Ba2ZnSb4Ir (space group Cmcm) by ML-r²SCAN+rVV10 -> interband ε2 (1 eV) 21.0
W6MnSi (space group Pm-3) by ML-r2SCAN meta-GGA -> permittivity at 633 nm (ε2) 32.0
Zn2PI (space group Pnma), at 300 K by ML-r2SCAN meta-GGA -> tunnelling percent of conductivity 16.8
TiNiCo3O8 (space group C2/m) by ML-r²SCAN+U shifted to the HSE06 gap -> onset of direct absorption at 10 per μm 2.73 eV
CrTiAsO6 (space group P-31c) by ML-r²SCAN+U -> hydrostatic bulk modulus 206 GPa
monoclinic HfS3(001)/tetragonal CdZnTe2(100) [zincblende (110)] interface by ML-r²SCAN+rVV10 with HSE06 band edges -> conduction offset (film less substrate) -0.82 eV
Ti6Co2AuN6 (space group Cmme) by ML-r2SCAN meta-GGA -> largest atomic moment 1.54 μB
La4NCl2As (space group P2/m) by ML-r²SCAN+rVV10 -> reflectance (633 nm) 25.7 %